compound & symmetry & case & functional & remark & result \\
\hline
InTaO2 & R-3 & (11-20) surface & ML-DFT (r2SCAN) & - & surface energy 0.73 J/m² \\
AlGaAs2(110)/Hf5Ge3 interface & - & - & ML-DFT (r2SCAN) & - & interface energy 0.62 J/m² \\
P42/mnm MoO2(101) on P63mc MgTe(10-10), fit 2 & - & - & ML-r2SCAN+rVV10 with HSE06 band edges & this method failed a lab check & electron barrier 1.91 eV \\
NiGa3(NO2)4(NO3)16 & P1 & (-111) surface & ML-r2SCAN+rVV10 & - & ionization potential 7.92 eV \\
Ti2MgO4 & Cmcm & Mg vacancy diffusion, ion charge: 2, path: the easiest & ML-HSE06 on a learned potential's paths & - & migration barrier 1.21 eV \\
Pd4Ag10Zn6Al7 & Pm & - & ML-DFT (r2SCAN) & - & plasma frequency 5.90 eV \\
Au(111) on CeO2(111) (fluorite structure) & - & - & ML-r2SCAN+rVV10 with HSE06 band edges & - & electron barrier 0.99 eV \\
AlAs(001)/LaPt5 interface & - & - & ML-r2SCAN with HSE06 band edges & this method failed a lab check & electron barrier 0.92 eV \\
In4Te2SeO9 & Cm & - & ML-DFT (r2SCAN) & - & bulk modulus 57 GPa \\
β-Ga2O3/β-AlIn0.25Ga0.75O3 heterostructure, coherently strained to (010)-oriented β-Al0.75Ga1.25O3 & - & - & an ML model of a dielectric-dependent hybrid with spin–orbit coupling & this method failed a lab check & hole barrier from the first layer into the second 0.06 eV \\
I4/mmm OsAl2(001) with a Fm-3m PbSe(100) overlayer & - & - & ML-r2SCAN+rVV10 & this method failed a lab check & work of separation 1.48 J/m² \\
LaCd2SbO6 & P21/c & temperature: 300 & ML-DFT (r2SCAN) & - & mean lattice thermal conductivity with one isotope of each element at 300 K by the Boltzmann equation in r2SCAN 1.94 W/(m K) \\
AgSnSiSe4 & I-4 & - & ML-hybrid DFT (HSE06) & - & predicted band gap 0.00 eV \\
amorphous Zn46Ge33W21 oxide & - & - & ML-r2SCAN+rVV10 & a learned potential made the glass & Young's modulus 62 GPa \\
69.8HfO2·18.7TiO2·4.2La2O3·7.3SiO2 glass & - & - & ML-r2SCAN+rVV10 & a learned potential made the glass & density 7.79 g/cm³ \\
Ag2PdSc (112) surface & I4/mmm & - & ML-DFT (r2SCAN) & - & surface energy 1.26 J/m² \\
Eu2TiSi4Ru & P-6m2 & - & ML-DFT (r2SCAN) & - & bulk modulus 98 GPa \\
RhRu4Ga3Sc4Y (11-20) surface & R-3m & - & ML-DFT (r2SCAN) & - & surface energy 1.68 J/m² \\
Pb(111) on YF3(010) (β-YF3 structure) & - & - & ML-r2SCAN+rVV10 with HSE06 band edges & - & electron barrier 3.42 eV \\
I4/mmm CaO2(001) on Cmc21 SrBi2Ta2O9(100) & - & - & ML-r2SCAN+rVV10 with HSE06 band edges & - & valence offset (film less substrate) 1.05 eV \\
a-SiO2/a-HfO2 (oxide layer: 50% Hf + 50% Zr) & - & - & ML-DFT (r2SCAN) & a learned potential made the glass; this method failed a lab check; the HfO2 is largely crystalline & threshold shift -0.126 V \\
SnCa4S2 & Cmcm & - & ML-r2SCAN+rVV10 & - & predicted band gap 0.00 eV \\
31.5In2O3·26La2O3·42.5SiO2 glass & - & - & ML-r2SCAN+rVV10 & a learned potential made the glass & density 5.59 g/cm³ \\
KB4C2N3 & Amm2 & neutral N vacancy, N-rich & ML-DFT (r2SCAN) & - & defect formation energy 7.21 eV \\